# Properties predicted by machine learning for materials that may not exist

We ran ML-HSE06 on a H(i) center in rhombohedral zinc indium gallium oxide (Zn3InGaO6) (R3m) (remark: further charges may be stable) and found that its (1+/0) donor level above the valence band is 2.81 eV.

When a Sr(Ba) center in trigonal V2In4Fe8BaO24 (P-3m1) is calculated with ML-HSE06 (remark: further charges may be stable), the (1+/0) donor level above the valence band is 0.26 eV.

When a Sr(Ag) center in orthorhombic thulium silver selenide (TmAgSe2) (P2_12_12_1) is calculated with ML-HSE06 (remark: further charges may be stable; 4f levels left out), the (1+/0) donor level above the valence band is 2.03 eV.

When a Ti(Al) center in hexagonal aluminum nitride (P6_3mc) is calculated with ML-PBE0 (remark: further charges may be stable), the (1+/0) donor level above the valence band is 3.85 eV.

When a Cu(i) center in orthorhombic CuAsO2 (Pna2_1) is calculated with ML-r2SCAN with HSE06 band edges (remark: further charges may be stable), the (1+/0) donor level above the valence band is 1.57 eV.

We ran ML-HSE06 on a V(Si) center in hexagonal CuDy3SiS7 (P6_3) (remark: further charges may be stable; 4f levels left out) and found that its (1+/0) donor level above the valence band is 0.96 eV.

When a F(S) center in monoclinic Sr2P2S6 (P2_1/c) is calculated with ML-r2SCAN with HSE06 band edges (remark: further charges may be stable), the (1+/0) donor level above the valence band is 1.88 eV.

We ran ML-HSE06 on a F(O) center in rhombohedral CaSnGa2O6 (R-3) (remark: further charges may be stable) and found that its (1+/0) donor level above the valence band is 4.58 eV.

We ran ML-HSE06 on a Si(i) center in tetragonal BaSi2P2 (P4_2mc) (remark: further charges may be stable) and found that its (1+/0) donor level above the valence band is 0.94 eV.

When a Sn(Zn) center in orthorhombic SnZn2SeS2 (Imm2) is calculated with ML-r2SCAN+rVV10 with HSE06 band edges (remark: further charges may be stable), the (1+/0) donor level above the valence band is 0.63 eV.

We ran ML-HSE06 on a Cs(i) center in orthorhombic cesium beryllium titanium sulfide (Cs2BeTiS4) (Fddd) (remark: further charges may be stable) and found that its (1+/0) donor level above the valence band is 2.70 eV.

When a Mn(Al) center in orthorhombic gold aluminum telluride (AuAlTe2) (Ibam) is calculated with ML-DD-RSH-CAM (remark: further charges may be stable), the (1+/0) donor level above the valence band is 0.01 eV.

When a Ni(Ge) center in orthorhombic Sr2GeSe4 (Ama2) is calculated with ML-HSE06 (remark: further charges may be stable), the (1+/0) donor level above the valence band is 0.35 eV.

When Bi vacancy in Bi12HfO20 (I23) is calculated with ML-HSE06 (remark: further charges may be stable), the (1+/0) donor level above the valence band is 1.03 eV.

When Tm on Mg's site in MgO (Fm-3m) is calculated with ML-r2SCAN with HSE06 band edges (remark: further charges may be stable; 4f levels left out), the (1+/0) donor level above the valence band is 6.53 eV.

We ran ML-r²SCAN on a Cr(Cu) center in cuprite (cuprous oxide) (remark: further charges may be stable) and found that its (1+/0) donor level above the valence band is 1.00 eV.